These calculated values have been blurred a little, so none is exact.

The interfacial segregation energy relative to bulk InP that approximate r²SCAN assigns to the Sc-on-Ga or Sc-on-In substitutional defect at the interface of In₀.₅Ga₀.₅As on (001) InP (0.72×10¹⁴ cm⁻²) is about 0.1 eV.
At the approximate r²SCAN level, the solute segregation energy ΔE_seg referenced to a bulk-like site in Si for an interstitial chlorine impurity at the film-substrate interface of Si₀.₇₅Ge₀.₂₅ on Si(110) (0.6×10¹⁴ cm⁻²) (remark: the alloy is an ordered stand-in) is about -0.12 eV.
We report the approximate HSE06 interfacial segregation energy relative to bulk Si₀.₇₅Ge₀.₂₅ for the Si/Si₀.₇₅Ge₀.₂₅(001) heterostructure with Tl replacing an interfacial Ge or Si atom (1.66×10¹⁴ cm⁻²) (remark: the alloy is an ordered stand-in) as about 0.02 eV.
What does approximate r²SCAN give for the interfacial segregation energy relative to bulk In₀.₂₅Ga₀.₇₅As of the Cd-on-Ga or Cd-on-In substitutional defect at the interface of In₀.₂₅Ga₀.₇₅As on (001) GaAs (1.56×10¹⁴ cm⁻²)? 0.1 eV.
If approximate HSE06 is used for substitutional Sn on the Ge site at the GaAs/Ge(001) interface (1.55×10¹⁴ cm⁻²), the resulting solute segregation energy ΔE_seg referenced to a bulk-like site in Ge is -0.23 eV.
The approximate r²SCAN functional places the solute segregation energy ΔE_seg referenced to a bulk-like site in Ge for S in place of Ge or Si at the interface of Si0.5Ge0.5 on Ge(001) (0.78×10¹⁴ per cm²) (remark: the alloy is an ordered stand-in) at about -0.2 eV.
